About these data: all values are estimated by a machine-learned model of the named method and are neither calculated nor measured. Some random noise has been added.

Applied to an extra niobium atom between lattice sites at the interface that Ge(110) forms with Os (hcp) (remark: an idealized interface), estimated DFT (r2SCAN) gives the dopant segregation energy (best interface site relative to the semiconductor interior, negative if the interface is preferred) as -2.6 eV.
The short answer is that the estimated DFT (r2SCAN) minimum segregation energy (interface minus semiconductor interior, at the most favourable site) for a single arsenic atom replacing Si at the interface between Zr and Si(111) (remark: an idealized interface) is about -1.5 eV.
If estimated DFT (r2SCAN) is used for substitutional germanium on the Si site at the boundary between Si(001) and a film of Ba (bcc) (remark: an idealized interface), the resulting interfacial segregation energy (energy at the preferred interface site, taking the semiconductor interior as zero) is about -0.26 eV.
We report the estimated DFT (r2SCAN) solute segregation energy (energy with the dopant at its preferred interface site less that with it in the semiconductor) for a single tellurium atom replacing Si at the interface that Si(001) forms with Zr6FeAl2 (relaxed from COD 8104156) (remark: an idealized interface) as about -2.89 eV.
